{"formula": "Sr2ScZnNi4P6", "sg": "P-4m2, tetragonal", "xc": "ML-r²SCAN", "minimum plasma frequency [eV]": 1.6}
{"formula": "SrYNi2P2", "sg": "P-3m1, trigonal", "xc": "ML-r²SCAN", "minimum plasma frequency [eV]": 0.6}
{"formula": "Y3Th3Co11Mo2", "sg": "Pmmn, orthorhombic", "xc": "ML-r²SCAN", "minimum plasma frequency [eV]": 1.3}
{"formula": "SrIr2AsP", "sg": "I4mm, tetragonal", "xc": "ML-r²SCAN", "minimum plasma frequency [eV]": 4.0}
{"formula": "MgZr2N3", "sg": "Pnma", "xc": "ML-r²SCAN", "minimum plasma frequency [eV]": 3.9}
{"formula": "Nb2CoGeRhC", "sg": "P2/m", "xc": "ML-r²SCAN", "minimum plasma frequency [eV]": 1.7}
{"formula": "Y9Hf10N20", "sg": "P-1, triclinic", "xc": "ML-r²SCAN", "minimum plasma frequency [eV]": 4.6}
{"formula": "Hf2Pd3Si", "sg": "P63/mmc, hexagonal", "xc": "ML-r²SCAN", "minimum plasma frequency [eV]": 2.8}
{"formula": "GeNi14Bi", "sg": "Amm2, orthorhombic", "xc": "ML-r²SCAN", "minimum plasma frequency [eV]": 2.9}
{"formula": "Mg3FeAg", "sg": "Cmcm", "xc": "ML-r²SCAN", "minimum plasma frequency [eV]": 3.4}
{"formula": "FrHfO14", "sg": "P1, triclinic", "xc": "ML-r2SCAN+rVV10", "minimum plasma frequency [eV]": 0.1}
{"formula": "LaZrPt2Sn2", "sg": "R3m, rhombohedral", "xc": "ML-r²SCAN", "minimum plasma frequency [eV]": 1.8}
{"formula": "La3Lu3PdI8", "sg": "Pmn21, orthorhombic", "xc": "ML-r2SCAN+rVV10", "minimum plasma frequency [eV]": 0.3}
{"formula": "Ba6In5CoCuPt", "sg": "R-3, rhombohedral", "xc": "ML-r²SCAN", "minimum plasma frequency [eV]": 1.6}
{"formula": "Ta2NbFe8Au", "sg": "P3m1, trigonal", "xc": "ML-r²SCAN", "minimum plasma frequency [eV]": 2.2}
{"formula": "Fe9Cu3Ge3Pt", "sg": "Cm, monoclinic", "xc": "ML-r²SCAN", "minimum plasma frequency [eV]": 3.9}
{"formula": "Ti2Ru2Ga", "sg": "P4/mbm, tetragonal", "xc": "ML-r²SCAN", "minimum plasma frequency [eV]": 2.9}
{"formula": "HoCuSc", "sg": "P-62m, hexagonal", "xc": "ML-r²SCAN", "minimum plasma frequency [eV]": 2.0}
{"formula": "CaB3Pd4", "sg": "R-3m, rhombohedral", "xc": "ML-r²SCAN", "minimum plasma frequency [eV]": 3.5}
{"formula": "Ni6Ag2IrAu6", "sg": "P4/mbm, tetragonal", "xc": "ML-r²SCAN", "minimum plasma frequency [eV]": 3.8}
{"formula": "V2RuSi6", "sg": "P6222", "xc": "ML-r²SCAN", "minimum plasma frequency [eV]": 1.1}
{"formula": "Zr3Pd2Al4", "sg": "C2/m, monoclinic", "xc": "ML-r²SCAN", "minimum plasma frequency [eV]": 2.5}
{"formula": "Sr3IrSb3", "sg": "C2/m, monoclinic", "xc": "ML-r²SCAN", "minimum plasma frequency [eV]": 1.2}
{"formula": "Zr3Pd2PtNa3", "sg": "P-62m, hexagonal", "xc": "ML-r²SCAN", "minimum plasma frequency [eV]": 1.8}